At the ML-r2SCAN+rVV10 with HSE06 band edges level, a Si3N4(11-20) [P63/m]/TlInSe2(100) [I4/mcm] junction, lattice match 2 shows a valence offset (film less substrate) of -1.82 eV.
According to ML-r2SCAN+rVV10 with HSE06 band edges, a PrSF(001) [P4/nmm]/C(100) [Fd-3m] junction (remark: 4f levels left out) has a valence offset (film less substrate) of -1.20 eV.
According to ML-r2SCAN+rVV10 with HSE06 band edges, a LiF(100) [Fm-3m]/SiO2(10-10) [P3221] junction has a valence offset (film less substrate) of -1.49 eV.
According to ML-r2SCAN+rVV10 with HSE06 band edges, a CdS(110) [F-43m]/ThNiSn(100) [F-43m] junction has a valence offset (film less substrate) of -1.69 eV.